A fitted model's guesses for materials that may not exist (not simulated directly):

crystal & case & functional & remark & result \\
\hline
beta-Ga2MnS4 & S vacancy & ML-r2SCAN+rVV10 with HSE06 band edges & further charges may be stable & acceptor ionization energy (0/-1) 2.51 eV \\
YInO3–SrSnO3 heterointerface (substrate: Sr0.5Pb0.5Sn0.25Ti0.75O3(001)) & - & an ML model of a dielectric-dependent hybrid with spin–orbit coupling & this method failed a lab check & hole barrier from YInO3 into SrSnO3 0.96 eV \\